Machine-learning estimates, not calculations

When Ca on In's site next to I on As's site in CuAu-I ordered InGaAs2 (P-4m2) (an ordered alloy) is calculated with estimated HSE06 hybrid DFT, the binding energy of the complex for E$_{F}$ at the VBM (energy cost of separating the pair) is 0.78 eV.